Estimated by a model fitted to DFT

We ran ML-estimated r²SCAN+rVV10 on orthorhombic Cu<sub>2</sub>GeTe<sub>3</sub>(010)/cubic Cs<sub>2</sub>SnCl<sub>6</sub>(110) (remark: this method failed a lab check: work of separation) and found that its work per unit area to separate the interface into two free surfaces is 0.16 J m⁻².
We ran ML-estimated r²SCAN+rVV10 on cubic TiIr<sub>3</sub>(110)/tetragonal VNi<sub>3</sub>(112) and found that its work per unit area to separate the interface into two free surfaces is 5 J m⁻².
When Pm-3m YAg(110) on I4/mmm Ba2ZrS4(110) is calculated with ML-estimated r²SCAN+rVV10 (remark: this method failed a lab check: work of separation), the work per unit area to separate the interface into two free surfaces is 1.44 J m⁻².
We ran ML-estimated r²SCAN+rVV10 on orthorhombic WP<sub>2</sub>(021)/body-centered cubic K(110) and found that its work per unit area to separate the interface into two free surfaces is 1.51 J m⁻².
When fcc Cu(111)/monoclinic Ni<sub>5</sub>Ge<sub>3</sub>(100) is calculated with ML-estimated r²SCAN+rVV10, the work per unit area to separate the interface into two free surfaces is 3.17 J m⁻².
When P63/mmc VP(10-10) on Fm-3m LuS(100) is calculated with ML-estimated r²SCAN+rVV10, the work per unit area to separate the interface into two free surfaces is 1.66 J m⁻².
When hexagonal Nb<sub>2</sub>GaC(0001)/B2 PrCd(111) is calculated with ML-estimated r²SCAN+rVV10, the work per unit area to separate the interface into two free surfaces is 2.91 J m⁻².
When cubic Ba<sub>3</sub>SnO(100)/orthorhombic Ti<sub>6</sub>Ge<sub>5</sub>(010) is calculated with ML-estimated r²SCAN+rVV10, the work per unit area to separate the interface into two free surfaces is 1.73 J m⁻².
We ran ML-estimated r²SCAN+rVV10 on hexagonal Zr(0001)/tetragonal VNi<sub>3</sub>(112) and found that its work per unit area to separate the interface into two free surfaces is 4.63 J m⁻².
When cubic KMgF<sub>3</sub>(100)/orthorhombic Zn<sub>2</sub>SnO<sub>4</sub>(001) [spinel (100)] is calculated with ML-estimated r²SCAN+rVV10, the work per unit area to separate the interface into two free surfaces is 0.82 J m⁻².
When bct In(110)/orthorhombic ZnAs(010) is calculated with ML-estimated r²SCAN+rVV10 (remark: this method failed a lab check: work of separation), the work per unit area to separate the interface into two free surfaces is 0.9 J m⁻².
When trigonal IrGe<sub>4</sub>(10-11)/cubic Fe(110) is calculated with ML-estimated r²SCAN+rVV10, the work per unit area to separate the interface into two free surfaces is 3.36 J m⁻².
When P-4m2 InGaSb2(001) [zincblende (100)] on Pm-3m PbTiO3(100) is calculated with ML-estimated r²SCAN+rVV10, the work per unit area to separate the interface into two free surfaces is 0.78 J m⁻².
When cubic MgAg(111)/β-Li<sub>3</sub>Sb(111) is calculated with ML-estimated r²SCAN+rVV10 (remark: this method failed a lab check: work of separation), the work per unit area to separate the interface into two free surfaces is 1.35 J m⁻².
When face-centered cubic Th(111)/cubic ScPd<sub>3</sub>(111) is calculated with ML-estimated r²SCAN+rVV10, the work per unit area to separate the interface into two free surfaces is 3.22 J m⁻².
When P63/mcm Hf5Al3N(0001) on Fm-3m Au(111) is calculated with ML-estimated r²SCAN+rVV10, the work per unit area to separate the interface into two free surfaces is 3.43 J m⁻².